ML estimates for materials that may not exist (not first-principles results).

ML-r2SCAN run on trigonal Co7Mn3Dy2 (P-3m1, trigonal) (remark: 4f levels left out) finished: estimated VBM–CBM gap = 0.0 eV
ML-r2SCAN run on monoclinic Hf9Rb4 (P21/m, monoclinic) finished: estimated VBM–CBM gap = 0.0 eV
ML-r2SCAN run on trigonal PuNaKBr6 (P-31c, trigonal) finished: estimated VBM–CBM gap = 1.0 eV
ML-r²SCAN+rVV10 run on CdHF3 (Pnma) finished: estimated VBM–CBM gap = 4.7 eV